A fitted model's guesses:

- CdH15C17N18 (P-1): ML-HSE06 predicted band gap with spin-orbit coupling 2.31 eV
- Rh3Ni23Fe6 (P4/nmm): ML-r2SCAN density 9.3 g/cm³
- PtK5Sb2 (R-3m): ML-r2SCAN+rVV10 electron mass (in the ab plane) 1.65 m_e
- C12H12F4O8Cd (P-1): ML-r2SCAN+rVV10 shifted to the HSE06 gap predicted onset above band gap 0.050 eV
- NpTlNaBr6 (P-31c): ML-r2SCAN+U+rVV10 electron mass (along c) 19.9 m_e
- FeIn3Se5 (I-4): ML-r2SCAN predicted least direct gap 0.69 eV
- Ca4SmO10Al3 (Cm): ML-r2SCAN hole Frohlich coupling 5.2
- C9H12O4Si (P-1): ML-r2SCAN+rVV10 volume 9.03 Å³/atom